Estimates for ideal, clean interfaces

surrogate r2SCAN+rVV10 predicts that Fd-3m NdPt2(100) on Fd-3m ZrW2(100) has a W_sep of 5.12 J/m^2. surrogate r2SCAN+rVV10 predicts that Hf (0001)/SrRuO3 (100) has a W_sep of 4.61 J/m^2. surrogate r2SCAN+rVV10 predicts that R3m InSe(0001) on P-3m1 SrMg2N2(0001) has a W_sep of 0.41 J/m^2. surrogate r2SCAN+rVV10 gives trigonal La2O3 (01-11)/InSe (0001) (P-6m2) a W_sep of 0.38 J/m^2. surrogate r2SCAN+rVV10 predicts that V (110)/PtS2 (0001) (remark: this method failed a lab check: work of separation) has a W_sep of 2.93 J/m^2. surrogate r2SCAN+rVV10 gives NbPd3 (101)/Mo5Ge3 (101) a W_sep of 4.47 J/m^2. surrogate r2SCAN+rVV10 predicts that ZrPtGe (100)/MoP (0001) has a W_sep of 4.12 J/m^2. surrogate r2SCAN+rVV10 predicts that MoSi2 (101)/Sn (101) has a W_sep of 1.8 J/m^2.